Estimated by a model fitted to DFT

Compound  Method  Remark  Result
F-43m BeTe(110) on Pnma YScO3(100)  ML-predicted r2SCAN+rVV10  -  ideal work of separation (W_sep) 1.66 J/m^2
YB₂(10-11) on Zr₃AlN(010)  ML-predicted r2SCAN+rVV10  -  ideal work of separation (W_sep) 2.95 J/m^2
P6/mmm YB2(11-20) on P63/mcm Zr5Si3(10-10)  ML-predicted r2SCAN+rVV10  -  ideal work of separation (W_sep) 3.21 J/m^2
Pnnm InS(010) on Pm-3m SrTiO3(110)  ML-predicted r2SCAN+rVV10  -  ideal work of separation (W_sep) 0.82 J/m^2
LiF(100) on Pb₂ZrTiO₆(100) [perovskite (110)]  ML-predicted r2SCAN+rVV10  -  ideal work of separation (W_sep) 0.62 J/m^2
Rh(100) on Cu₃Al(021)  ML-predicted r2SCAN+rVV10  -  ideal work of separation (W_sep) 4.49 J/m^2
Cu₂GeS₃(010) on cubic LaAlO₃(110)  ML-predicted r2SCAN+rVV10  -  ideal work of separation (W_sep) 1.37 J/m^2
Bi₂GeTe₄(0001) on RbNdS₂(0001)  ML-predicted r2SCAN+rVV10  -  ideal work of separation (W_sep) 0.28 J/m^2
Cu(111) on top of Ta-terminated TaN(10−12) (tungsten carbide structure)  ML-predicted r2SCAN+rVV10  this method has passed no lab check, and failed one on pairs that react  separation work 3.73 J/m^2
PdGa(111) on NiAl(111)  ML-predicted r2SCAN+rVV10  -  ideal work of separation (W_sep) 4.04 J/m^2
ZrPtGe(001) on Ni₃Sn₄(20-1)  ML-predicted r2SCAN+rVV10  -  ideal work of separation (W_sep) 2.63 J/m^2
BiSe₂(100) on UO₃(100)  ML-predicted r2SCAN+rVV10  -  ideal work of separation (W_sep) 0.61 J/m^2